Rough figures, taken from calculations and perturbed at random

approximate HSE06 gives interstitial F next to interstitial H in wurtzite GaN (P63mc) (remark: F_i–H_i(+2) can rearrange into a lower defect; F_i–H_i can rearrange into a lower defect) a (2+/+) CTL below the CBM of 3.3 eV.